Predictions of a model fitted to DFT for real and hypothetical materials (not first-principles results)

With ML-r²SCAN, we obtain for the neutral O vacancy (V_O) in low-temperature lithium orthoarsenate (O-rich) an energy of formation of 3.41 eV.

With ML-HSE, we obtain for Mg on Er's site in Er3NiGaS7 in P63 (remark: further charges may be stable; 4f levels left out) a (-/0) level relative to the valence band maximum of 0.49 eV.

Calculations on Ni₂GaSn in P6̄m2, no. 187 with ML-r²SCAN yield a predicted band-gap energy of 0.00 eV.

Calculations on the junction between In₀.₂₅Ga₀.₇₅P₀.₃₇₅Sb₀.₆₂₅ and InAlAs (68.75% In) grown on InP(001) with ML-HSE06 + SOC (remark: this method failed a lab check) yield an E_v(In₀.₂₅Ga₀.₇₅P₀.₃₇₅Sb₀.₆₂₅) - E_v(In₀.₆₈₇₅Al₀.₃₁₂₅As) of 0.59 eV.

Calculations on CsIn₄Se₅Cl in P2₁/m, no. 11 with ML-r²SCAN yield a formation energy per atom of -0.96 eV atom⁻¹.

With ML-r2SCAN+rVV10 with HSE06 band edges, we obtain for K₂O (110) [Fm3̄m] on Ca₂AsI (101̄4) [R3̄m] an E_v(K₂O) - E_v(Ca₂AsI) of -1.42 eV.

Calculations on Bi2AsSe2 in C2/m with ML-r2SCAN and r2SCAN+rVV10 yield an ε_inf of 18.1.

With ML-r2SCAN+U, we obtain for Ag₂MnV₂O₇ in P4̄2₁m, no. 113 (remark: without LO-TO splitting) a highest-frequency Γ mode without LO–TO splitting of 916 cm⁻¹.

With ML-r2SCAN+U+rVV10, we obtain for MgSb₂F₈ in C2/m, no. 12 a B_0 of 38.5 GPa.

Calculations on a-SiO₂/a-HfO₂ (oxide layer: 75% Ra + 25% Hg) with ML-r²SCAN (remark: a learned potential made the glass; this method failed a lab check; the HfO2 is largely crystalline) yield a V_t shift of -1.259 V.

With ML-r2SCAN+rVV10, we obtain for the (001) surface of KErP2S7 in P21/c a surface energy σ of 0.23 J m⁻².

Calculations on SnN2S2 in P-1 with ML-r2SCAN+rVV10 and PBEsol+U yield a static dielectric constant κ of 8.5.

Calculations on P63/mmc WB2(0001) on I4/mcm KInTe2(100) with ML-r2SCAN+rVV10 (remark: this method failed a lab check) yield an interfacial work of separation of 2.05 J m⁻².

Calculations on Zn₅In₂Se₈ in I4̄m2, no. 119 with ML-r2SCAN and r2SCAN+rVV10 yield a static dielectric constant κ of 10.1.

With ML-r2SCAN with HSE06 band edges, we obtain for Mo₅Si₃ deposited on InP (100) (remark: this method failed a lab check) an n-type Schottky barrier of 0.39 eV.

With ML-r2SCAN with HSE06 band edges, we obtain for Ru on Sb's site in Mg2CoBi6Sb3N11 in P21/c (remark: further charges may be stable) a (0/+) level relative to the valence band maximum of 0.54 eV.

Calculations on FeAl2Ge in Cmcm with ML-r2SCAN, quasi-harmonic to first order yield an α_V/3 at 300 K (r2SCAN) of 13.5 ppm/°C.

With ML-r²SCAN, we obtain for a-Si₁₆.₃La₁₅.₅Ta₃.₅O₆₄.₇ (remark: a learned potential made the glass) a predicted E_g (with band tails) of 4.39 eV.

Calculations on TlTbSe₂ in R3̄m, no. 166 (at a temperature of 300 K) with ML-r2SCAN+rVV10 yield a lattice thermal conductivity κ_l in the absence of isotopic disorder of 1.60 W/m·K.

With ML-r2SCAN+rVV10, we obtain for bilayer ScAgP2Se6 (remark: this method failed a lab check) a work of adhesion of 0.253 J m⁻².

With ML-r²SCAN, we obtain for Mo₃Sb₂O₁₂ in Pbcn, no. 60 (remark: without LO-TO splitting) a highest-frequency Γ mode without LO–TO splitting of 1026 cm⁻¹.

With ML-r2SCAN+rVV10, we obtain for a-In₂₃.₅Hf₁₃.₈O₆₂.₈ (remark: a learned potential made the glass) a gravimetric density of 7.86 g/cc.

With ML-r²SCAN, we obtain for ZnPt₂Au₃ in R3m, no. 160 a plasma frequency of 6.65 eV.

Calculations on LaPd₆Si₃ in P6̄m2, no. 187 with ML-r²SCAN yield a B_0 of 154 GPa.

With ML-r2SCAN+rVV10 with HSE06 band edges, we obtain for N replacing Te (N_Te) in Ge₃TeSe₂ in P3m1, no. 156 (under the most favorable growth conditions for the defect) (remark: further charges may be stable) a formation energy ΔE_f with the Fermi level at the center of the bandgap of 1.59 eV.

Calculations on BaIrSe₂F in P2₁/m, no. 11 with ML-r2SCAN+rVV10 yield a B_0 of 68 GPa.

Calculations on Hf₂Pd₉Cu in P4/mmm, no. 123 with ML-r²SCAN yield a B_0 of 184 GPa.

Calculations on Mo₂AsSe₂ in P6₃/mmc, no. 194 with ML-r2SCAN+rVV10 yield a plasma frequency of 2.22 eV.

With ML-HSE, we obtain for Bi6MoO9Br6 in Pc a predicted band-gap energy of 2.27 eV.

Calculations on a neutral Ho vacancy in HoOCl in Pmmn (Ho-rich) with ML-r²SCAN yield an energy of formation of 14.81 eV.

With ML-HSE06 + SOC, we obtain for the junction between Al₀.₁₈₇₅Ga₀.₈₁₂₅As₀.₈₇₅P₀.₁₂₅ and AlP grown on Si₀.₃₇₅Ge₀.₆₂₅(001) (remark: this method failed a lab check) an E_c(AlP) - E_c(Al₀.₁₈₇₅Ga₀.₈₁₂₅As₀.₈₇₅P₀.₁₂₅) of -0.57 eV.

With ML-GGA-PBEsol, we obtain for the YCu₄Hg (331) surface in F4̄3m, no. 216 a surface energy σ of 1.66 J m⁻².